Estimates, from a fitted model

-- ML-estimated Hill shear modulus of barium cadmium tin antimonide (Ba0.92Cd4Sn6.64Sb5.36) is 18 GPa